At the ML-r2SCAN meta-GGA level, a neutral Hf vacancy (V$_{Hf}$) in Sc$_6$HfZr$_2$N$_6$ (P$\bar{3}$1m) (Hf-rich) shows a defect formation energy of 4.23 eV.
At the ML-r2SCAN meta-GGA level, BaGeSe$_2$ (P4/n) shows a predicted band gap of 1.52 eV.
At the ML-r2SCAN meta-GGA level, amorphous silicon yttrium boron oxynitride (Y/(Si+Y+B) = 0.4, B/(Si+Y+B) = 0.15, N/(N+O) = 0.59) (remark: a learned potential made the glass) shows an ε$_s$ of 13.1.
At the ML-r2SCAN+rVV10 level, Ba2SrGa2As4 (C2/m) shows a valence-band hole effective mass of 0.56 m_0.
According to ML-r2SCAN on a learned potential's paths, migration of the Sr vacancy in Sr$_6$Sn$_3$H$_{20}$C$_{17}$O$_{13}$ (P2$_1$/m) (ion charge: 2, path: the easiest) has a migration barrier of 1.63 eV.
According to ML-r2SCAN meta-GGA, a (001)-oriented surface of DyBi$_2$O$_4$I (P4/mmm) (remark: 4f levels left out) has an ionisation energy of 6.76 eV.
According to ML-RPBE, a (100)-oriented surface of ZrRu$_3$ (Pm$\bar{3}$m) has an E$_{ad}$ of N using RPBE of -1.22 eV.
According to ML-r2SCAN with HSE06 band edges, a La vacancy (V$_{La}$) in NbLaO$_4$ (Pna2$_1$) (in the growth that favours it most) (remark: further charges may be stable) has an E$_{form}$ (E$_F$ at midgap) of 1.68 eV.
According to ML-r2SCAN meta-GGA, the (110) surface of CoBe3 (Fm-3m) has a workfunction of 5.00 eV.
According to ML-PBE0, LiBaIrF$_6$ (P$\bar{3}$1c) (remark: without LO-TO splitting) has a highest Γ-point phonon frequency of 578 1/cm.
According to ML-r2SCAN meta-GGA, NaBiSiSe$_4$ (P4/nnc) has a modulus of rigidity of 11.4 GPa.
At the ML-r2SCAN meta-GGA level, Y in Cu at 750 K shows a Gibbs free energy of grain boundary segregation of -1.42 eV.
According to ML-r2SCAN meta-GGA, the a-ZrO$_2$/crystalline Cr$_3$V interface (remark: a learned potential made the glass) has a rigid work of separation of 3.63 J/m^2.
At the ML-r2SCAN+rVV10 level, a (0001)-oriented surface of Nb$_4$AlC$_2$As (P$\bar{6}$m2) shows a workfunction of 5.07 eV.
At the ML-r2SCAN meta-GGA level, Rb$_2$HgO$_2$ (I4/mmm) (temperature: 300) shows a Tr(κ$_L$)/3 of the isotopically pure material at 300 K (BTE, r2SCAN functional) of 2.21 W/m-K.
At the ML-HSE06 hybrid DFT level, C$_{10}$H$_8$ClN$_3$O$_2$Ni (P$\bar{1}$) shows a predicted band gap of 3.48 eV.
At the ML-r2SCAN+U level, Cd$_2$PtIrO$_8$ (Cmmm) shows a predicted band gap of 0.00 eV.
At the ML-r2SCAN meta-GGA level, Ba$_5$Ag$_2$Ca$_4$ (C2/m) shows a predicted band gap of 0.00 eV.
At the ML-r2SCAN+rVV10 level, a-Nb$_{0.07}$C$_{0.79}$N$_{0.11}$H$_{0.03}$ (mass density 2.509 g cm⁻³) (remark: a learned potential made the glass) shows a ΔE$_f$ of 0.31 eV/atom.
According to ML-r2SCAN+rVV10, amorphous B90Ti10 oxide (remark: a learned potential made the glass) has a ρ of 2.08 g/cc.
At the ML-r2SCAN meta-GGA level, a (11$\bar{2}$0)-oriented surface of Mg$_{10}$Co$_2$AgPd$_4$ (P$\bar{6}$m2) shows a workfunction of 3.75 eV.
According to ML-r2SCAN+U, Fr4SnNi3F12 (R-3m) has an average electron effective mass of 12.4 m_0.
At the ML-r2SCAN meta-GGA level, the a-ZrO$_2$/Bi$_3$Ir interface (remark: a learned potential made the glass; this method failed a lab check) shows an EWF of 4.30 eV.
According to ML-PBEsol+U, on the structure from r2SCAN+U, MgMnAl$_2$O$_6$ (Cmce) has an electronic part of the relative permittivity (ε$_{el}$) of 4.53.
According to ML-r2SCAN+rVV10, ML MoSSe (S side down) on a HfN (100) electrode has an unrelaxed W$_{sep}$ of 1.66 J/m^2.
At the ML-r2SCAN meta-GGA level, a single Cd ↔ Zn site swap in Mg$_2$ZnCdTe$_4$ (I$\bar{4}$2m) (charge: 0) shows an E$_f$ (close antisite pair) of -0.05 eV.
According to ML-r2SCAN meta-GGA, Ti6Po (P31m) has a predicted band gap of 0.00 eV.
At the ML-DD-RSH-CAM level, N replacing Se (N$_{Se}$) in cadmium selenide (CdSe) (F$\bar{4}$3m) (remark: further charges may be stable) shows an ε(+/0) − E$_v$ of 0.34 eV.
According to ML-r2SCAN with HSE06's shift, amorphous aluminum silicon oxynitride (Si/(Al+Si) = 0.44, N/(N+O) = 0.79) (remark: a learned potential made the glass; this method failed a lab check) has a predicted Tauc optical gap of 4.49 eV.
According to ML-r2SCAN meta-GGA, a (1$\bar{1}$0)-oriented surface of B$_{15}$C$_{24}$N$_{13}$ (P1) has an E$_{surf}$ of 2.09 J/m^2.
According to ML-HSE06 with spin–orbit coupling, the interface of GaAs with In$_{0.625}$Al$_{0.0625}$Ga$_{0.3125}$As, pseudomorphic on In$_{0.75}$Al$_{0.25}$As(001) (remark: this method failed a lab check) has a conduction band offset (In$_{0.625}$Al$_{0.0625}$Ga$_{0.3125}$As relative to GaAs) of -0.17 eV.
At the ML-r2SCAN, from the Fermi surface level, Fe$_4$Pt$_2$B (P$\bar{3}$m1) shows a direction-averaged plasma frequency of 4.52 eV.